{"formula": "CsNaSb", "sg": "C2/m", "xc": "ML-r²SCAN+rVV10", "shear modulus [GPa]": 9}
{"formula": "MgGa2O4", "sg": "Imma", "case": "Li on Mg's site", "xc": "ML-r²SCAN with HSE06 band edges", "remark": "further charges may be stable", "transition level above valence band (0/-1) [eV]": 1.4}
{"formula": "α-Pt2Si(101) contact on tetragonal AgLaOS(001)", "xc": "ML-r²SCAN+rVV10 with HSE06 band edges", "remark": "this method failed a lab check", "electron barrier [eV]": 1.8}
{"formula": "InAs/In0.1875Al0.8125As0.625Sb0.375 heterojunction, strained to In0.625Al0.375As (001)", "xc": "ML-HSE06 + spin-orbit coupling", "remark": "this method failed a lab check", "electron barrier from the first layer into the second [eV]": 1.2}
{"formula": "LuBO3", "sg": "P-1", "xc": "ML-DD-r²SCANH with spin-orbit coupling", "estimated band gap [eV]": 8.5}
{"formula": "amorphous Al0.62Si0.26Ta0.12OxNy (N/(N+O) = 0.14)", "xc": "ML-r²SCAN", "remark": "a learned potential made the glass", "formation energy [eV/atom]": -2.7}
{"formula": "amorphous In14Sb31Si15Te40", "xc": "ML-r²SCAN with HSE06's shift", "remark": "a learned potential made the glass; this method failed a lab check", "estimated Tauc gap [eV]": 0.5}
{"formula": "CuInSnSe4", "sg": "I-4", "xc": "ML-r²SCAN", "bulk modulus [GPa]": 33}
{"formula": "LaSeCl", "sg": "C2/c", "xc": "ML-HSE06", "estimated band gap [eV]": 3.2}
{"formula": "amorphous Hf0.44Ba0.28Sr0.28O1.44", "xc": "ML-r²SCAN", "remark": "a learned potential made the glass", "static dielectric constant": 15}
{"formula": "Sc3Tl3O2F10", "sg": "P21", "xc": "ML-r²SCAN+U", "estimated band gap [eV]": 3.0}
{"formula": "YCo3Si", "sg": "I4mm", "xc": "ML-r²SCAN", "phonon-limited resistivity at 300 K [μΩ cm]": 37}
{"formula": "Na3Te2P4Se", "sg": "Cm", "xc": "ML-r²SCAN", "bulk modulus [GPa]": 20}
{"formula": "ZnSnO3", "sg": "R-3", "case": "As atom occupying a Sn lattice site (As(Sn)), in the growth environment that most promotes this defect", "xc": "ML-r²SCAN with HSE06 band edges", "remark": "further charges may be stable", "formation energy with Fermi level in mid gap [eV]": -1.0}
{"formula": "amorphous Si52Y42Ta6 oxynitride with 30% N", "xc": "an ML model of a learned potential", "density [g/cm³]": 4.3}
{"formula": "In0.5625Ga0.4375As0.3125Sb0.6875/AlSb0.875As0.125 heterojunction, strained to GaSb (110)", "xc": "ML-HSE06 + spin-orbit coupling", "remark": "this method failed a lab check", "hole barrier from the first layer into the second [eV]": 0.4}